Task: estimate the ML-r2SCAN+rVV10 with HSE06 band edges result for a rhombohedral Sb₂Te₃(0001)/orthorhombic Ag₂SiO₃(001) stack.
Answer: VBM of Sb₂Te₃ relative to Ag₂SiO₃ 0.84 eV

Task: estimate the ML-r2SCAN+rVV10 with HSE06 band edges result for P42/nmc HgI2(001) on C2/m AlNbO4(001).
Answer: VBM of HgI₂ relative to AlNbO₄ 2.08 eV

Q: What does ML-r2SCAN+rVV10 with HSE06 band edges give for Fm-3m Mg2Si(111) on P-3m1 Sm2O2Se(01-11) (remark: 4f levels left out)?
A: The VBM of Mg₂Si relative to Sm₂O₂Se is 2.06 eV.

Q: What does ML-r2SCAN+rVV10 with HSE06 band edges give for a cubic LiCl(100)/orthorhombic GeSe(001) stack?
A: The VBM of LiCl relative to GeSe is -2.90 eV.

Task: estimate the ML-r2SCAN+rVV10 with HSE06 band edges result for a SiO₂(100) (P4₁2₁2)/cubic SrN₂O₆(110) stack, fit 2.
Answer: VBM of SiO₂ relative to SrN₂O₆ 0.12 eV

Task: estimate the ML-r2SCAN+rVV10 with HSE06 band edges result for an orthorhombic PtO₂(110)/orthorhombic CdP₂(110) stack, fit 3.
Answer: VBM of PtO₂ relative to CdP₂ -0.39 eV

Task: estimate the ML-r2SCAN+rVV10 with HSE06 band edges result for a cubic MgO(100)/tetragonal BaCu₂O₂(001) stack.
Answer: VBM of MgO relative to BaCu₂O₂ -1.21 eV

Q: What does ML-r2SCAN+rVV10 with HSE06 band edges give for an orthorhombic ScAlO₃(100)/cubic RbH(100) stack?
A: The VBM of ScAlO₃ relative to RbH is -1.68 eV.

Task: estimate the ML-r2SCAN+rVV10 with HSE06 band edges result for a trigonal MgCl₂(0001)/trigonal Li₂ZrF₆(101̄1) stack.
Answer: VBM of MgCl₂ relative to Li₂ZrF₆ 2.62 eV

Q: What does ML-r2SCAN+rVV10 with HSE06 band edges give for P-3m1 ZrSe2(0001) on Pnma CaZrO3(001)?
A: The VBM of ZrSe₂ relative to CaZrO₃ is 1.22 eV.

Task: estimate the ML-r2SCAN+rVV10 with HSE06 band edges result for a rhombohedral IrF₃(011̄2)/tetragonal BaO₂(001) stack, fit 2.
Answer: VBM of IrF₃ relative to BaO₂ 0.09 eV

Task: estimate the ML-r2SCAN+rVV10 with HSE06 band edges result for a cubic Ca₂Ta₂O₇(110)/cubic SrN₂O₆(110) stack.
Answer: VBM of Ca₂Ta₂O₇ relative to SrN₂O₆ 2.96 eV